Rough figures, taken from calculations and perturbed at random

## germanium, defect pair of a substitutional carbon dopant and a substitutional carbon dopant (CGe–CGe)
approximate HSE06 results
charge-state transition level (-3/-2) referenced to the VBM: 0.79 eV

## aluminum nitride, defect pair of magnesium on the aluminum site and carbon on the nitrogen site (MgAl–CN)
approximate HSE06 results
remark: C_N–Mg_Al(+5) can rearrange into a lower defect; C_N–Mg_Al(+5) may not be converged; C_N–Mg_Al(+4) can rearrange into a lower defect; C_N–Mg_Al(+4) may not be converged
charge-state transition level (+4/+5) referenced to the VBM: 0.21 eV

## silicon, defect pair of a substitutional platinum dopant and a substitutional germanium dopant (PtSi–GeSi)
approximate HSE06 results
charge-state transition level (0/+1) referenced to the VBM: -0.3 eV

## wurtzite beryllium oxide in P6_3mc, defect pair of the beryllium vacancy and fluorine on the oxygen site (VBe–FO)
approximate HSE06 results
charge-state transition level (0/+1) referenced to the VBM: 1.03 eV

## 4H-silicon carbide, defect pair of the carbon self-interstitial and the carbon self-interstitial (C_i–C_i)
approximate HSE06 results
charge-state transition level (0/+1) referenced to the VBM: 0.49 eV

## monoclinic zirconium dioxide, niobium on the zirconium site (NbZr)
approximate HSE06 results
charge-state transition level (0/+1) referenced to the VBM: 3.55 eV

## hexagonal lanthana in P-3m1, defect pair of the oxygen self-interstitial and the oxygen self-interstitial (O_i–O_i)
approximate HSE06 results
charge-state transition level (-2/0) referenced to the VBM: 1.47 eV

## carbon in Fd-3m, defect pair of a substitutional oxygen dopant and a substitutional beryllium dopant (OC–BeC)
approximate HSE06 results
charge-state transition level (-2/-1) referenced to the VBM: 4.58 eV

## InGaZnO4 in P2/m, Al on Ga's site next to a vacancy of Ga, an ordered alloy
approximate HSE06 results
remark: Al_Ga–v_Ga can rearrange into a lower defect
charge-state transition level (-3/-2) referenced to the VBM: 1.52 eV

## cubic indium(III) oxide, defect pair of the oxygen vacancy and carbon on the oxygen site (VO–CO)
approximate HSE06 results
remark: the host may rearrange around C_O–v_O(+4)
charge-state transition level (0/+4) referenced to the VBM: 2.45 eV

## baddeleyite-type hafnia, defect pair of silicon on the hafnium site and sulfur on the oxygen site (SiHf–SO)
approximate HSE06 results
remark: some electrons of S_O–Si_Hf(-2) may be the host's own; a level of S_O–Si_Hf may be missing
charge-state transition level (-2/0) referenced to the VBM: 4.93 eV

## ZnTe in F-43m, vacancy of Te next to a vacancy of Zn
approximate HSE06 results
charge-state transition level (-2/0) referenced to the VBM: 2.03 eV